ML estimates for known or invented materials.

La6Ir3Ru (Cm) by ML-DFT-r2SCAN → shear modulus 16.3 GPa
Ba4Sb2Te (Pnma), vacant antimony site, at the defect's most favorable μ limit by ML-r2SCAN with HSE06 band edges (remark: further charges may be stable) → formation energy with the Fermi level at midgap 0.38 eV